Crystal, Space group, Method, Estimated E_gap [eV]
Ca2(CO3)F2, Pbcn, ML-r2SCAN, 6.20
BaCoO3, P-1, ML-r2SCAN+U, 1.47